Machine-learning estimates, not calculations

We ran surrogate r2SCAN+rVV10 on the cubic YPtSb(100)/tetragonal SnO2(110) interface and found that its separation work is 1.89 J m⁻².
When the cubic SrS(100)/tetragonal TmOI(001) interface is calculated with surrogate r2SCAN+rVV10, the separation work is 0.25 J m⁻².
When the cubic V3Sb(100)/hexagonal MoP(10-10) interface is calculated with surrogate r2SCAN+rVV10, the separation work is 3.55 J m⁻².
We ran surrogate r2SCAN+rVV10 on the hexagonal Y5Ge3(10-10)/cubic Na(100) interface and found that its separation work is 0.84 J m⁻².
When the cubic Ta3Al2C(100)/tetragonal In(110) interface is calculated with surrogate r2SCAN+rVV10, the separation work is 2.55 J m⁻².
When the cubic Co2FeAl(111)/TiO2(101) [P4_2/mnm] interface is calculated with surrogate r2SCAN+rVV10 (remark: this method failed a lab check: work of separation), the separation work is 1.92 J m⁻².
When the cubic Au(111)/cubic TmAu(100) interface is calculated with surrogate r2SCAN+rVV10, the separation work is 3.26 J m⁻².
We ran surrogate r2SCAN+rVV10 on the hexagonal Co(0001)/hexagonal MoS2(0001) interface (remark: this method failed a lab check: work of separation) and found that its separation work is 1.17 J m⁻².